Surrogate-model predictions for real and hypothetical materials

ML-r²SCAN with hybrid band edges gives the 1L-MoSe2/amorphous Tb2O3 interface (remark: a learned potential made the glass; this method failed a lab check; 4f levels left out) a conduction band offset (Tb2O3 minus MoSe2) of 2.83 eV.
ML-r²SCAN with hybrid band edges gives the 1L-MoSe2/amorphous Sc0.6Mg0.4O1.3 interface (remark: a learned potential made the glass; this method failed a lab check) a conduction band offset (Sc0.6Mg0.4O1.3 minus MoSe2) of 2.74 eV.
ML-r²SCAN with hybrid band edges predicts that the Ge/amorphous Mg0.7Al0.3O1.15 interface (remark: a learned potential made the glass; this method failed a lab check) has a conduction band offset (Mg0.7Al0.3O1.15 minus Ge) of 2.49 eV.
ML-r²SCAN with hybrid band edges predicts that the SiGe/amorphous Mg0.7Y0.3O1.15 interface (remark: a learned potential made the glass; this method failed a lab check) has a conduction band offset (Mg0.7Y0.3O1.15 minus SiGe) of 1.92 eV.
ML-r²SCAN with hybrid band edges gives amorphous Al0.9Pr0.1O1.5 on Si (remark: a learned potential made the glass; this method failed a lab check; 4f levels left out) a conduction band offset (Al0.9Pr0.1O1.5 minus Si) of 1.67 eV.
ML-r²SCAN with hybrid band edges gives the 1L-WS2/amorphous Er0.7Al0.3O0.91N0.39 interface (remark: a learned potential made the glass; this method failed a lab check; 4f levels left out) a conduction band offset (Er0.7Al0.3O0.91N0.39 minus WS2) of 2.46 eV.
ML-r²SCAN with hybrid band edges predicts that the GaN/amorphous Hf0.6Zn0.4O0.97N0.42 interface (remark: a learned potential made the glass; this method failed a lab check) has a conduction band offset (Hf0.6Zn0.4O0.97N0.42 minus GaN) of 0.83 eV.
ML-r²SCAN with hybrid band edges predicts that amorphous Hf1O1.22N0.52 on monolayer WS2 (remark: a learned potential made the glass; this method failed a lab check) has a conduction band offset (Hf1O1.22N0.52 minus WS2) of 1.54 eV.
ML-r²SCAN with hybrid band edges gives the GaN/amorphous Ga0.6Zr0.4O1.7 interface (remark: a learned potential made the glass; this method failed a lab check) a conduction band offset (Ga0.6Zr0.4O1.7 minus GaN) of 1.10 eV.
ML-r²SCAN with hybrid band edges predicts that the InGaAs2/amorphous AlNdO3 interface (remark: a learned potential made the glass; this method failed a lab check; 4f levels left out) has a conduction band offset (AlNdO3 minus InGaAs2) of 2.92 eV.
ML-r²SCAN with hybrid band edges predicts that the 4H-SiC/amorphous Ge0.8Si0.2O2 interface (remark: a learned potential made the glass; this method failed a lab check) has a conduction band offset (Ge0.8Si0.2O2 minus 4H-SiC) of 0.52 eV.
ML-r²SCAN with hybrid band edges gives the Si3Ge/amorphous Zr0.8Dy0.2O1.9 interface (remark: a learned potential made the glass; this method failed a lab check; 4f levels left out) a conduction band offset (Zr0.8Dy0.2O1.9 minus Si3Ge) of 1.50 eV.
ML-r²SCAN with hybrid band edges gives the Ge7Sn/amorphous Ta0.7Sm0.3O2.2 interface (remark: a learned potential made the glass; this method failed a lab check; 4f levels left out) a conduction band offset (Ta0.7Sm0.3O2.2 minus Ge7Sn) of 2.42 eV.
ML-r²SCAN with hybrid band edges predicts that the InGaAs2/amorphous Zr0.7Ga0.3O1.35N0.34 interface (remark: a learned potential made the glass; this method failed a lab check) has a conduction band offset (Zr0.7Ga0.3O1.35N0.34 minus InGaAs2) of 1.99 eV.
ML-r²SCAN with hybrid band edges predicts that the 4H-SiC/amorphous Zr0.6La0.4O1.8 interface (remark: a learned potential made the glass; this method failed a lab check) has a conduction band offset (Zr0.6La0.4O1.8 minus 4H-SiC) of 0.34 eV.
ML-r²SCAN with hybrid band edges gives amorphous Lu1O0.6N0.6 on Ge7Sn (remark: a learned potential made the glass; this method failed a lab check) a conduction band offset (Lu1O0.6N0.6 minus Ge7Sn) of 1.99 eV.